Machine-learning estimates, not calculations

Formula & Space group & System & Theory & Remark & Result \\
\hline
hexagonal BeO & P6_3mc, #186 & O-vacancy-assisted migration of O-site Te, wurtzite, +2 charge state & ML-r2SCAN meta-GGA & - & migration barrier 3.89 eV \\
beta-Si3N4 & - & S–Be defect pair (S_N–Be_Si) & ML-predicted HSE06 hybrid DFT & shallow levels aren't counted & trap level Et − Ev (0/+) 0.5 eV \\